Rough figures, taken from calculations and perturbed at random.

We consider O-vacancy-assisted migration of O-site Cl in tetragonal tin(II) oxide (1+ charge state), for which the approximate r²SCAN migration barrier (within the (0 0 1) plane) is 1.2 eV.
Turning to a bilayer with indium oxybromide on top of ZnPS3 (remark: this method failed a lab check: barrier for holes), the approximate r2SCAN+rVV10 with HSE06 band edges hole barrier from the lower sheet into the upper amounts to about 1.2 eV.
The approximate r²SCAN result for the segregation energy (from the interior of Ge) of the F interstitial at the interface between Ge and the Si(001) substrate (impurity sheet density 0.84×10¹⁴ cm⁻²) is about -0.1 eV.
For N incorporated on the O sublattice adjacent to Na incorporated on the Mg sublattice in B1 magnesium monoxide, the metastable transition level below conduction band (+3/+2) expected from approximate HSE is about 5.3 eV.
In the case of CuPd (110)/yttrium orthovanadate (110), the electron barrier from approximate r2SCAN+rVV10 with HSE06 band edges is 0.23 eV.
With exchange and correlation described by approximate HSE, the binding energy (positive if they attract) (between neutral defects) for Si incorporated on the As sublattice adjacent to a vacant B site in cubic boron monoarsenide is 1.17 eV.
The approximate r²SCAN transition level above valence band (0/-1) for Be incorporated on the Ga sublattice adjacent to Cu incorporated on the Ga sublattice in zinc-blende gallium monoarsenide (F-43m, No. 216) is about 0.2 eV.
If you need the binding energy (positive if they attract) (Ca_Ga(0) + v_Ga(+1) → Ca_Ga–v_Ga(+1)) for Ca incorporated on the Ga sublattice adjacent to a vacant Ga site in alpha-gallium mononitride (remark: Ca_Ga–v_Ga(+1) can rearrange into a lower defect; the host may rearrange around Ca_Ga–v_Ga(+1); Ca_Ga–v_Ga can rearrange into a lower defect), approximate HSE gives about 2.39 eV.
The approximate r2SCAN+rVV10 with HSE06 band edges number for the electron barrier of NdPt2 (111) on an As2SO6 (001) substrate (remark: this method failed a lab check: a barrier's change between two metals on one substrate; 4f levels left out) is 2.67 eV.
For a bilayer with zirconium triselenide on top of hafnium disulfide (remark: this method failed a lab check: barrier for holes), the hole barrier from the lower sheet into the upper at the approximate r2SCAN+rVV10 with HSE06 band edges level of theory is about -0.97 eV.
